Surrogate-model predictions for materials that may not exist

ML-r²SCAN predicts that Al4AuPd3 [No. 88] has a plasma energy of 6.02 eV.
ML-r²SCAN predicts that Pd2NiCoAl9La [No. 156] has a plasma energy of 4.19 eV.
ML-r²SCAN gives Zn7Ti12TaSc4C8 [No. 139] a plasma energy of 2.10 eV.
ML-r²SCAN gives SnCu2SiAs4 [No. 82] a plasma energy of 3.78 eV.
ML-r²SCAN predicts that Ca6GeSi2 [No. 71] has a plasma energy of 1.32 eV.
ML-r²SCAN gives CrWB2 [Amm2] a plasma energy of 4.32 eV.
ML-r²SCAN predicts that Ti7Be12SiB9 [P2/m] has a plasma energy of 3.27 eV.
ML-r²SCAN predicts that Sn21In24Na2K14Sb3 [No. 156] has a plasma energy of 1.33 eV.